Machine-learning estimates, not calculations

rock-salt MgO, F on O's site next to interstitial Ni by ML-estimated HSE06 → charge-conserving binding energy for F_O(+1) + Ni_i(0) + e⁻ → F_O–Ni_i(0) 0.63 eV
bulk hexagonal BN, Mg at a site normally held by B adjacent to As substituting for B by surrogate HSE06 (remark: shallow levels aren't counted) → location of ε(0/-1) above the valence band edge 3.64 eV
molybdenite (MoS2) (P63/mmc), complex of B at a site normally held by Mo and substitutional Te on the S site at nearest-neighbour separation by ML-estimated HSE06 → stabilization energy of the pair in B_Mo(0) + Te_S(0) → B_Mo–Te_S(0) 0.94 eV
Sc2O3 (Ia-3), Be_Sc with a neighbouring V_Sc, q = -4, bixbyite by ML-r2SCAN → activation energy for migration 1.95 eV
CaF2, Ni on interstitial sites with charge +1, fluorite-type by ML-estimated HSE06 → energy barrier for diffusion (excluding formation) 1.68 eV
crystalline InGaZnO4, with Ga and Zn ordered in rows, interstitial O atom and one Sr atom in place of a host In atom on neighbouring sites by surrogate HSE06 (remark: shallow levels aren't counted) → +2/+1 charge-state transition energy above the VBM 0.09 eV
monoclinic ZrO2, complex of C replacing a Zr atom and Zr replacing an O atom by ML-predicted HSE06 → association energy for C_Zr(0) + Zr_O(+4) → C_Zr–Zr_O(+4) 3.86 eV
3C-SiC, Sn on the Si sublattice adjacent to an extra Na atom between lattice sites by surrogate HSE06 → binding energy (positive if they attract) (Fermi level at mid-gap) 0.13 eV
β-gallium oxide (#12), interstitial vanadium diffusion, q = +5 by ML-estimated r²SCAN → migration barrier 1.14 eV
monoclinic HfO2 (P21/c), Ag on the Hf site next to La substituting for Hf by estimated HSE06 (remark: shallow levels aren't counted) → -2/-3 ionization level above the VBM 2.25 eV
LaAlO3 (R-3c), interstitial N diffusion, rhombohedral, charge +1 by estimated r2SCAN → migration enthalpy 1.97 eV
wurtzite GaN, Be_i-Ga_i complex by ML-HSE06 → fixed-charge binding energy for Be_i(+2) + Ga_i(+1) → Be_i–Ga_i(+3) -0.6 eV
alpha-quartz SiO2, Na on Si's site next to Sc on Si's site by surrogate HSE06 → binding energy of the complex formed via Na_Si(+1) + Sc_Si(-1) → Na_Si–Sc_Si(0) 2.26 eV
wurtzite AlN, complex of Li replacing an Al atom and a K atom at an interstitial site by ML-estimated HSE06 → binding energy of the neutral pair 5.9 eV
wurtzite BeO, -1 state of Fe on Be moving with a neighbouring V_Be by ML-predicted r2SCAN → migration barrier 2.15 eV
rutile TiO2 (P42/mnm), Sn substituting for Ti with a vacancy left by a missing Ti atom as its nearest neighbour by estimated HSE06 → binding energy for E_F pinned at mid-gap -0.04 eV